Surrogate-model predictions

ScAl3(100) [Pm-3m] on top of Ni2B(101) [I4/mcm]
functional: ML-r2SCAN+rVV10
work of interfacial separation: 4.1 J/m²

BaMoO3(100) [Pm-3m] on top of SiGe(110) [F-43m]
functional: ML-r2SCAN+rVV10
remark: this method failed a lab check: work of separation
work of interfacial separation: 1.8 J/m²

Ti(0001)/NaF(001)
functional: ML-r2SCAN+rVV10
remark: this method failed a lab check: a work of adhesion's change between two substrates
work of separation (WoS): 0.6 J/m²

VFeSb(110) [F-43m] on top of LaTaO4(100) [P21/c]
functional: ML-r2SCAN+rVV10
work of interfacial separation: 1.3 J/m²

Ta5B6(010) [Cmmm] on top of TiH2(101) [I4/mmm]
functional: ML-r2SCAN+rVV10
work of interfacial separation: 3.5 J/m²

Pnma Pt2Ge3(100) on I4/mcm Zr2Si(101)
functional: ML-r2SCAN+rVV10
work of interfacial separation: 3.9 J/m²

P21/m HfSe3(001) on R-3m Cs2O(0001)
functional: ML-r2SCAN+rVV10
work of interfacial separation: 0.5 J/m²

Cmcm NbB(001) on I41/amd HfSiO4(101)
functional: ML-r2SCAN+rVV10
remark: this method failed a lab check: work of separation
work of interfacial separation: 2 J/m²